Properties predicted by machine learning for real and hypothetical materials.

When SrMo2O4 (space group P1) is calculated with ML-r2SCAN+U, the hole mass is 6.5 m_e.

We ran ML-DFT-r2SCAN on Ca3MgSe4 (space group Cmmm) and found that its electronic permittivity is 5.29.